Estimates, from a fitted model

# ML-estimated band gap [eV]
CsZn4Ti2N3O13 = 3.24
K3Mo3S4I4 [Fm-3m] = 1.55
SnGaCuS3 = 1.68
Tb0.05Ce0.95TeCl [P4/nmm] = 1.60
CsCdI3 = 3.25
In0.97Ni0.03TaO4 = 4.67
Li6AlIO4 = 5.82
CaRuO4 = 1.09
V0.364Co0.546Se2 [Pa-3] = 0.42
Zn0.96Cd0.04In2Se4 = 1.84
FeAg2SnSe4 = 1.02
Ag1.4Na0.6O = 1.78
P0.06As0.94 = 0.69
Sr3TmRhO6 = 2.52
HfSe2.5S0.5 = 1.21
Cs2Rb4ZnTe3Se3 = 1.99
NaIn2PSe2 = 1.89
Ba(AlSe2)2 = 4.19
La0.7Er0.3Br3 = 5.06
ZnI1.25P0.75O6 = 4.17
GaP0.8Sb0.2 = 1.79
BrS3 = 2.44
GaN0.95As0.05 = 2.78
Fe0.56Si0.44Se = 1.01